| Formula | Space group | Case | Theory | VBM depth below vacuum [eV] |
|---|---|---|---|---|
| Sr3B2O6 | P-1 | (10-2) slab | ML-r2SCAN+U+rVV10 | 4.7 |
| Ba2MgH6 | P-3m1 | (0001) surface | ML-r2SCAN+rVV10 | 3.8 |
| FePO4 | P-421m | (110) slab | ML-r2SCAN+rVV10 | 7.9 |
| NaSc(CO3)2 | R-3 | (0001) surface | ML-r2SCAN | 5.5 |
| Pt3Fe4O12 | P63/mmc | (10-10) slab | ML-r2SCAN+U+rVV10 | 6.1 |
| AlInZnGeN4 | I-4 | (110) slab | ML-r2SCAN | 5.5 |
| MgAl2Se4 | I-4 | (102) surface | ML-r2SCAN | 6.1 |
| PtLi2N2 | P21212 | (001) slab | ML-r2SCAN | 3.1 |
| Ir2Al4Rb8O15 | P-31m | (11-20) slab | ML-r2SCAN | 2.4 |
| Ac2MgSnO6 | P21/c | (011) surface | ML-r2SCAN | 4.8 |
| AuCs | Fm-3m | (210) slab | ML-r2SCAN+rVV10 | 4.4 |
| ThCuTlSe3 | Cmcm | (010) slab | ML-r2SCAN+rVV10 | 4.5 |
| alpha-MgLiN | F-43m | (110) slab | ML-r2SCAN | 3.7 |
| MgCsPS4 | P21/m | (101) slab | ML-r2SCAN+rVV10 | 5.1 |
| VMgLiO4 | Imma | (100) slab | ML-r2SCAN+U | 7.2 |
| SnMgP2 | P41212 | (302) slab | ML-r2SCAN | 5.4 |